Within ML-r²SCAN+rVV10, the tetragonal LiCu2AsSe4(110) surface (space group I-42m) is found to have a specific surface energy of 0.5 J m⁻².
the orthorhombic La3ScO6(010) surface (space group Cmc2_1) was studied in ML-r²SCAN+rVV10, where its specific surface energy equals 1.2 J m⁻².